Machine-learning estimates, not calculations

| Formula | Theory | Remark | Work of separation [J/m²] |
|---|---|---|---|
| Al-terminated 312 MAX-type Ti3AlC2(0001)–Ru(0001) interface | ML-estimated r²SCAN+rVV10 | this method has passed no lab check, and failed one on pairs that react | 4.5 |
| wurtzite-type BeO(10−10)–Mg(0001) interface | ML-estimated r²SCAN+rVV10 | this method failed a lab check: a work of adhesion's change between two substrates | 0.39 |
| SrSn(010) deposited on LiGa(111) | ML-estimated r²SCAN+rVV10 | - | 0.82 |
| I4/mmm Pr2O2Te(103) on P-4m2 AlInAs2(112) [zincblende (110)] | ML-estimated r²SCAN+rVV10 | - | 0.79 |